$\mathrm{V_{In}}^{0}$ in HfInGa$_{2}$ intermetallic in P-4m2 (indium chemical potential at its upper limit) was studied in ML-r2SCAN, where its formation energy equals 1.12 eV.
Within ML-r2SCAN, $\mathrm{v_{Si}}^{0}$ in vanadium technetium silicide VTc$_{2}$Si in P4/mmm (silicon chemical potential at its upper limit) is found to have a formation energy of 3.49 eV.
$\mathrm{V_{Ga}}^{0}$ in Sr$_{3}$In$_{2}$Ga$_{3}$Sn$_{5}$Pt$_{2}$ in Cmcm (gallium chemical potential at its upper limit) was studied in ML-r2SCAN, where its formation energy equals 0.58 eV.
$\mathrm{V_{O}}^{0}$ in Ba$_{2}$Cu$_{3}$O$_{4}$Br$_{2}$ in I4/mmm (oxygen chemical potential at its upper limit) was studied in ML-r2SCAN, where its formation energy equals 2.42 eV.
Within ML-r2SCAN, $\mathrm{V_{Sn}}^{0}$ in tin tantalum tungsten oxide SnTaWO$_{7}$ in P2$_{1}$/m (tin chemical potential at its upper limit) is found to have a formation energy of 1.45 eV.
Within ML-r2SCAN, a neutral P vacancy in PdPt2P6 in Pnnm (P-rich) is found to have a formation energy of 2.91 eV.
Within ML-r2SCAN+U, $\mathrm{V_{O}}^{0}$ in Bi$_{2}$WO$_{6}$ (bismuth tungstate) in Pbcn (oxygen chemical potential at its upper limit) is found to have a formation energy of 3.80 eV.
Within ML-r2SCAN+rVV10, $\mathrm{V_{La}}^{0}$ in SrLa$_{4}$Ag$_{3}$HgPd$_{3}$ in P4/mmm (lanthanum chemical potential at its upper limit) is found to have a formation energy of 2.30 eV.
A neutral La vacancy in K3Dy2LaTe6 in C2/m (La-rich) was studied in ML-r2SCAN+rVV10, where its formation energy equals 7.69 eV.
Within ML-r2SCAN, $\mathrm{V_{S}}^{0}$ in aluminum protactinium sulfide AlPaS$_{4}$ in I4$_{1}$/amd (sulfur chemical potential at its upper limit) is found to have a formation energy of 2.49 eV.
Within ML-r2SCAN, a neutral N vacancy in Ba3Ga3N5 in C2/c (N-rich) is found to have a formation energy of 1.94 eV.
$\mathrm{V_{Sn}}^{0}$ in K$_{2}$Pt$_{2}$Sn intermetallic in C2/c (tin chemical potential at its upper limit) was studied in ML-r2SCAN, where its formation energy equals 2.80 eV.
Within ML-r2SCAN, $\mathrm{V_{C}}^{0}$ in Y$_{4}$CN$_{2}$ in P4$_{1}$22 (carbon chemical potential at its upper limit) is found to have a formation energy of 1.36 eV.
$\mathrm{V_{Sn}}^{0}$ in Ca$_{5}$Al$_{5}$Sn intermetallic in P-6m2 (tin chemical potential at its upper limit) was studied in ML-r2SCAN, where its formation energy equals 2.57 eV.
$\mathrm{V_{Sn}}^{0}$ in SnTeS$_{4}$ in C2/m (tin chemical potential at its upper limit) was studied in ML-r2SCAN+rVV10, where its formation energy equals 3.13 eV.
$\mathrm{V_{Ta}}^{0}$ in K$_{2}$TaBiS$_{6}$O$_{7}$ in P-1 (tantalum chemical potential at its upper limit) was studied in ML-r2SCAN, where its formation energy equals 10.99 eV.